Estimates for ideal, clean interfaces

According to estimated r2SCAN+rVV10, the Pt2B(0001)/KErS2(0001) interface (remark: this method failed a lab check: work of separation) has a work of separation of 0.5 J/m². According to estimated r2SCAN+rVV10, Si-terminated RuSi(111) with a K(110) overlayer (remark: this method has passed no lab check, and failed one on pairs that react) has a work of separation of 1.3 J/m². At the estimated r2SCAN+rVV10 level, the ZnAl2O4(100)/SnSe2(0001) interface shows a work of separation of 0.3 J/m². At the estimated r2SCAN+rVV10 level, the CoGa(110)/ilmenite-type CaSnO3(01-12) interface (remark: this method failed a lab check: work of separation) shows a work of separation of 1.1 J/m². According to estimated r2SCAN+rVV10, the Ta5Si3(211)/GaSe(0001) (P63/mmc) interface (remark: this method failed a lab check: work of separation) has a work of separation of 0.7 J/m². According to estimated r2SCAN+rVV10, the NiSi(001)/hexagonal CdS(10-10) interface (remark: this method failed a lab check: work of separation) has a work of separation of 1.1 J/m². According to estimated r2SCAN+rVV10, Mo(110) on Ta2B(101) (CuAl2 structure) (remark: this method has passed no lab check, and failed one on pairs that react) has a work of separation of 4.9 J/m². At the estimated r2SCAN+rVV10 level, P4132 Ta3Al2C(100) on P63/mmc Hf(10-10) shows a work of separation of 4.6 J/m². At the estimated r2SCAN+rVV10 level, WB(110) with a CuPd(110) overlayer (remark: this method has passed no lab check, and failed one on pairs that react) shows a work of separation of 3.5 J/m². According to estimated r2SCAN+rVV10, the LaMg3(110)/TbHg(110) interface has a work of separation of 2 J/m². At the estimated r2SCAN+rVV10 level, the Ir(110)/Ru(0001) interface shows a work of separation of 5.2 J/m². According to estimated r2SCAN+rVV10, N-terminated Ti3AlN(001) with a Cu(111) overlayer (remark: this method has passed no lab check, and failed one on pairs that react) has a work of separation of 2.6 J/m². According to estimated r2SCAN+rVV10, the Cu3Au(111)/Pr(0001) interface has a work of separation of 2.7 J/m². According to estimated r2SCAN+rVV10, Fm-3m VH2(111) on Pm-3n Nb3Au(110) has a work of separation of 3.7 J/m². At the estimated r2SCAN+rVV10 level, P4/mmm MnIr(112) on Fm-3m ThN(111) shows a work of separation of 3.7 J/m². According to estimated r2SCAN+rVV10, the MgSiN2(100)/AlGaN2(010) [wurtzite (10-10)] interface has a work of separation of 4.1 J/m².